Estimates for ideal, clean interfaces

At the ML-r2SCAN+rVV10 level, a Pt(111) [Fm-3m]/Nb21S8(110) [I4/m] stack shows a work of separation W_sep of 5.43 J m⁻².
According to ML-r2SCAN+rVV10, Pm-3m SrTl(110) on P63/mmc MnSb(10-10) has a work of separation W_sep of 1.49 J m⁻².
At the ML-r2SCAN+rVV10 level, a Li2Te(110) [Fm-3m]/CuInS2(110) [I-42d] stack shows a work of separation W_sep of 0.49 J m⁻².
According to ML-r2SCAN+rVV10, a Zr(10-10) [P63/mmc]/MoGe2(100) [Pnma] stack has a work of separation W_sep of 3.67 J m⁻².
According to ML-r2SCAN+rVV10, a Pd2B(101) [Pnnm]/LaB6(111) [Pm-3m] stack has a work of separation W_sep of 2.1 J m⁻².
According to ML-r2SCAN+rVV10, P42/mnm MgH2(100) on Imma Zn2SnO4(001) [spinel (100)] has a work of separation W_sep of 1.82 J m⁻².
According to ML-r2SCAN+rVV10, I41/amd WB(001) on Fd-3m LiZn(111) has a work of separation W_sep of 2.12 J m⁻².
According to ML-r2SCAN+rVV10, Pm-3m NdCd(110) on Fm-3m ScSb(100) has a work of separation W_sep of 1.38 J m⁻².
At the ML-r2SCAN+rVV10 level, an AlGa3N4(010) [Cm] [wurtzite (11-20)]/Zn2PN3(100) [Cmc21] stack shows a work of separation W_sep of 3.81 J m⁻².
At the ML-r2SCAN+rVV10 level, P4/mmm TiAl(101) on Pnma GeSe(100) (remark: this method failed a lab check: work of separation) shows a work of separation W_sep of 1.58 J m⁻².
According to ML-r2SCAN+rVV10, a NbAs(001) [I41md]/ZrN(100) [Fm-3m] stack has a work of separation W_sep of 2.71 J m⁻².
According to ML-r2SCAN+rVV10, a Sb2Te3(0001) [R-3m]/K2SO4(001) [Pnma] stack has a work of separation W_sep of 0.2 J m⁻².